Surrogate-model predictions

ML-predicted r2SCAN+rVV10 predicts that hafnium(0001) grown on indium monotelluride (111) has a work of separation of 2.3 J/m².
ML-predicted r2SCAN+rVV10 predicts that Ca3SnO(110) grown on calcium tungstate (112) has a work of separation of 0.79 J/m².
ML-predicted r2SCAN+rVV10 predicts that Pm-3m VIr3(100) on Pnma Sb2Se3(100) (remark: this method failed a lab check: work of separation) has a work of separation of 3.02 J/m².
ML-predicted r2SCAN+rVV10 predicts that AuZn(111) grown on niobium(100) has a work of separation of 3.61 J/m².
ML-predicted r2SCAN+rVV10 predicts that P63/mmc Cr2AlC(10-10) on I4/mcm CoSn2(101) has a work of separation of 1.79 J/m².
ML-predicted r2SCAN+rVV10 gives Nb3Au(100) grown on erbium oxyselenide (01-11) (remark: this method failed a lab check: work of separation) a work of separation of 1.77 J/m².
ML-predicted r2SCAN+rVV10 gives tantalum diboride (10-11) grown on boron arsenide (111)B (remark: this method failed a lab check: work of separation) a work of separation of 1.98 J/m².
ML-predicted r2SCAN+rVV10 gives Pd3Sn(100) grown on tungsten diselenide (0001) (remark: this method failed a lab check: work of separation) a work of separation of 1.31 J/m².
ML-predicted r2SCAN+rVV10 predicts that bcc tungsten(110) grown on cesium dichloroiodide (11-20) (remark: this method failed a lab check: work of separation) has a work of separation of 1.59 J/m².
ML-predicted r2SCAN+rVV10 gives MgPd(110) grown on tantalum nitride (10-10) [P-6m2] a work of separation of 1.82 J/m².
ML-predicted r2SCAN+rVV10 gives indium arsenide (110) grown on Ba2PCl(10-14) a work of separation of 0.61 J/m².
ML-predicted r2SCAN+rVV10 predicts that scandium trialuminide (100) grown on diplatinum silicide (101) has a work of separation of 3.17 J/m².
ML-predicted r2SCAN+rVV10 gives CsS(101) grown on Sr3P2O8(01-12) a work of separation of 0.74 J/m².
ML-predicted r2SCAN+rVV10 gives potassium zinc fluoride (110) grown on HfGeTe4(010) a work of separation of 0.29 J/m².
ML-predicted r2SCAN+rVV10 predicts that Ta4AlC3(0001) grown on gold(100) has a work of separation of 4.05 J/m².
ML-predicted r2SCAN+rVV10 predicts that ZrNi3(10-10) grown on Cr3C(010) has a work of separation of 5.53 J/m².
ML-predicted r2SCAN+rVV10 gives yttrium dodecaboride (110) grown on tantalum nitride (10-10) [P-6m2] a work of separation of 2.83 J/m².
ML-predicted r2SCAN+rVV10 predicts that P4/mmm MnPt(001) on Fd-3m TiW(111) [bcc (111)] has a work of separation of 4.67 J/m².
ML-predicted r2SCAN+rVV10 gives P63/mmc Dy(0001) on Fm-3m Yb(100) a work of separation of 1.67 J/m².
ML-predicted r2SCAN+rVV10 gives indium(101)/Zr-terminated zirconium diboride (0001) (aluminium diboride structure) (remark: this method has passed no lab check, and failed one on pairs that react) a work of separation of 3.03 J/m².
ML-predicted r2SCAN+rVV10 gives holmium arsenide (100) grown on titanium cobalt antimonide (110) (remark: this method failed a lab check: work of separation) a work of separation of 1.64 J/m².
ML-predicted r2SCAN+rVV10 predicts that lanthanum nitride (100) grown on Ca3Ti2O7(100) has a work of separation of 1.97 J/m².
ML-predicted r2SCAN+rVV10 gives iron platinum (001) grown on LiAlSi(100) (remark: this method failed a lab check: work of separation) a work of separation of 4.01 J/m².
ML-predicted r2SCAN+rVV10 predicts that I4/mcm Nb5Ge3(211) on P4/nmm InBi(001) has a work of separation of 1.96 J/m².